Neural-network predictions for materials that may not exist (not simulated directly):

1. BaY2CoO5 [Pnma]: ML-r2SCAN+U effective mass of electrons 4.8 m₀
2. Sr2CrBiO6 [I4/mmm]: ML-r2SCAN+U (remark: without LO-TO splitting) maximum zone-center phonon frequency (no LO-TO splitting) 714 cm-1